# Approximate values from a learned model for possibly hypothetical materials (not calculations)

We ran ML-r²SCAN on Zn₆Ta₂O₁₁ (P1, no. 1) and found that its average LO phonon energy is 64.1 meV. When potassium orthogermanate (K₄GeO₄) (P2₁/c, no. 14) is calculated with ML-r²SCAN, the average LO phonon energy is 39.5 meV. When KAgSO₄ (P31c, no. 159) is calculated with ML-r²SCAN, the average LO phonon energy is 32.3 meV. We ran ML-r²SCAN on RbBaRhH₆ (F4̄3m, no. 216) and found that its average LO phonon energy is 31.9 meV.